Task: estimate the ML-DD-r2SCANH with spin-orbit coupling result for LiCoSe2 (space group I-42d).
Answer: bandgap difference (lowest direct − fundamental, DD-r2SCANH) 0.20 eV

Q: What does ML-DD-r2SCANH with spin-orbit coupling give for Zn₄PS₂Cl (space group I4̄2m)?
A: The bandgap difference (lowest direct − fundamental, DD-r2SCANH) is 0.00 eV.

Task: estimate the ML-DD-r2SCANH with spin-orbit coupling result for ordered Hg₀.₄₅Zn₀.₅₅Te₀.₈S₀.₂ (space group I4̄).
Answer: bandgap difference (lowest direct − fundamental, DD-r2SCANH) 0.00 eV

Task: estimate the ML-DD-r2SCANH with spin-orbit coupling result for AgAlSeTe (space group Cc).
Answer: bandgap difference (lowest direct − fundamental, DD-r2SCANH) 0.00 eV

Q: What does ML-DD-r2SCANH with spin-orbit coupling give for Ra₂HfO₄ (space group Pbam)?
A: The bandgap difference (lowest direct − fundamental, DD-r2SCANH) is 0.05 eV.

Task: estimate the ML-DD-r2SCANH with spin-orbit coupling result for SbOCl₂ (space group Fddd).
Answer: bandgap difference (lowest direct − fundamental, DD-r2SCANH) 0.16 eV

Task: estimate the ML-DD-r2SCANH with spin-orbit coupling result for Li₇VO₆ (space group R3).
Answer: bandgap difference (lowest direct − fundamental, DD-r2SCANH) 0.12 eV

Task: estimate the ML-DD-r2SCANH with spin-orbit coupling result for In₄SnSe₇ (space group Pc).
Answer: bandgap difference (lowest direct − fundamental, DD-r2SCANH) 0.03 eV